Surrogate-model predictions

AgMg(110) on TaN-ended Ta2N(−12−11) (ε-Fe2N structure) was studied in surrogate r2SCAN+rVV10 (remark: this method has passed no lab check, and failed one on pairs that react), where its work of separation equals 2.3 J/m². Cu$_{3}$Al(001) on rhombohedral Al$_{2}$O$_{3}$(11$\bar{2}$3) was studied in surrogate r2SCAN+rVV10 (remark: this method failed a lab check: work of separation), where its work of separation equals 1.8 J/m². LaPd$_{3}$(111) on HfTe$_{3}$(001) was studied in surrogate r2SCAN+rVV10, where its work of separation equals 1.4 J/m². Within surrogate r2SCAN+rVV10, V$_{6}$C$_{5}$(0001) on TaB$_{2}$(10$\bar{1}$1) is found to have a work of separation of 4.4 J/m².